Crystal	Method	Remark	Effective work function [eV]
Sr3Ir electrode on a-Al2O3, with 4.5 interfacial O atoms per nm²	ML-DFT (r2SCAN)	a learned potential made the glass; this method failed a lab check	3.16
crystalline NbTc electrode on a-Al2O3	ML-DFT (r2SCAN)	a learned potential made the glass; this method failed a lab check	4.18
crystalline MoC on amorphous HfSiO4	ML-DFT (r2SCAN)	a learned potential made the glass; this method failed a lab check	4.45
NbY on amorphous HfSiO4	ML-DFT (r2SCAN)	a learned potential made the glass; this method failed a lab check	3.70
AlGa electrode on a-SiO2	ML-DFT (r2SCAN)	a learned potential made the glass; this method failed a lab check	4.06
Be3Al electrode on a-ZrO2	ML-DFT (r2SCAN)	a learned potential made the glass; this method failed a lab check	3.66
crystalline CuRu electrode on a-ZrO2	ML-DFT (r2SCAN)	a learned potential made the glass; this method failed a lab check	4.42
crystalline Mo3Nb electrode on a-Al2O3	ML-DFT (r2SCAN)	a learned potential made the glass; this method failed a lab check	4.15